Machine-learning estimates, not calculations

Task: estimate the ML-predicted r2SCAN+rVV10 result for a Fm3̄m Pt(100)/I4/mcm Mo₅Si₃(110) stack.
Answer: work of separation 5.2 J/m²

Task: estimate the ML-predicted r2SCAN+rVV10 result for Fm-3m PbSe(110) on P-4m2 CdZnTe2(100) [zincblende (110)].
Answer: work of separation 0.7 J/m²

Task: estimate the ML-predicted r2SCAN+rVV10 result for a P3̄m1 CaI₂(0001)/R3̄m MgAl₂Se₄(0001) stack.
Answer: work of separation 0.2 J/m²

Task: estimate the ML-predicted r2SCAN+rVV10 result for a Fm3̄m Cu(100)/Pnma SrCaGe(101) stack (remark: this method failed a lab check: work of separation).
Answer: work of separation 1.8 J/m²